Values estimated by a neural network for real and hypothetical materials (not calculations):

LaYTeO6 (P-31c), (20-21) surface plane by ML-DFT (r2SCAN) → surface energy γ 1.1 J/m2
amorphous Zn-W-Ge-In-O (cation ratio Zn:W:Ge:In = 61:23:12:4) by ML-r2SCAN+rVV10 (remark: a learned potential made the glass) → E 67 GPa
YbGd2Y3P6O24 (C2/m) by ML-G0W0 with spin-orbit coupling → estimated band-gap energy 5.3 eV
β-Ga2O3/β-AlGaO3 interface grown on β-Al1.5Ga0.5O3(010) by an ML model of a dielectric-dependent hybrid + spin-orbit coupling (remark: this method failed a lab check) → conduction band offset (β-AlGaO3 relative to β-Ga2O3) 1.2 eV
N3S4O2F (P21/c) by ML-r2SCAN+rVV10 → electron band mass 5 m0
WMo2Tc3Al (P42/mmc), (2 2 1) surface plane by ML-DFT (r2SCAN) → DFT-r2SCAN adsorption energy of atomic hydrogen -1.0 eV
AlGaSb2(110) covered by Ta2Si by ML-r2SCAN with HSE06 band edges (remark: this method failed a lab check) → n-type barrier height 0.4 eV
Ba9Ta8Ti4O36 (P-6) by ML-DFT (r2SCAN) (remark: without LO-TO splitting) → highest optical phonon frequency at Γ 870 cm-1
CoWSO6 (P21212) by ML-r2SCAN+U+rVV10 → effective mass (holes) 5 m0
Mn3Al (Cmcm), (1 1 1) surface plane by ML-DFT (r2SCAN) → workfunction 4.2 eV
amorphous Zn0.8La0.2O1.1 on monolayer WS2 by ML-r2SCAN with hybrid band edges (remark: a learned potential made the glass; this method failed a lab check) → CBO (Zn0.8La0.2O1.1 minus WS2) 1.0 eV
CuMn2BS4 (Pmn21), (0 1 0) surface plane by ML-r2SCAN+rVV10 → VBM depth below vacuum 5.6 eV
PdSi(011)–Ag(001) interface by ML-r2SCAN+rVV10 (remark: this method failed a lab check) → interfacial cleavage energy 2.1 J/m2
Ga2AsP(001) covered by TaIr by ML-r2SCAN with HSE06 band edges (remark: this method failed a lab check) → n-type barrier height 0.9 eV
NaCl(100)/Si2N2O(010) junction by ML-r2SCAN+rVV10 with HSE06 band edges → valence band offset (NaCl relative to Si2N2O) -1.4 eV
Sr9P4S15 (R3m) by ML-r2SCAN and r2SCAN+rVV10 → electronic contribution to the dielectric constant 4.6
Sn(101)/ZrRu(110) interface by ML-r2SCAN+rVV10 (remark: this method failed a lab check) → work of separation (WoS) 2.7 J/m2
SrLa2O4 (P1) by ML-HSEsol → estimated band-gap energy 4.8 eV
amorphous B2C3 (3.084 g/cc) by ML-r2SCAN+rVV10 (remark: a learned potential made the glass) → E_form 0.5 eV/atom
BaTi0.25Sn0.75O3/Y0.5La0.5ScO3 interface grown on Ba0.5Sr0.5ZrO3(001) by an ML model of a dielectric-dependent hybrid + spin-orbit coupling (remark: this method failed a lab check) → valence band offset (BaSn0.75Ti0.25O3 relative to La0.5Y0.5ScO3) -0.2 eV
amorphous Ti58Hf28Mg14 oxide by ML-r2SCAN+rVV10 (remark: a learned potential made the glass) → mass density (ρ) 5.6 g cm⁻³
Re12InSi4C6Bi (P-6), (0001) surface plane by ML-DFT (r2SCAN) → workfunction 4.2 eV
TaC(100) on top of K2PtS2(001) by ML-r2SCAN+rVV10 with HSE06 band edges (remark: this method failed a lab check) → n-type barrier height 1.7 eV
Co in the Rh matrix (T = 600 K) by ML-DFT (r2SCAN) → grain boundary segregation free energy -0.2 eV